A fitted model's guesses for possibly hypothetical materials (not first-principles results).

ML-r2SCAN gives Cu9Cd3SnSb3Te13 (space group R3c) a mean κ_lat at 300 K with no phonon–isotope scattering (r2SCAN phonon BTE) of 0.80 W/mK.